Estimates, from a fitted model

ML-estimated band gap [eV]
tetragonal VSiO4 (space group I41md, tetragonal) is 1.85
ScSiClO3 is 5.98
NaCo2As3S0.1O9.9 is 3.23
lead zirconium titanium oxide PbZr0.64Ti0.36O3 is 3.66
Sn0.58Ca0.42S is 1.61
silver mercury sodium oxide AgHgNaO2 is 2.07
MgScO3.8S0.2B is 5.48
copper gold tantalum selenide CuAu0.99Ta0.01Se4 is 0.57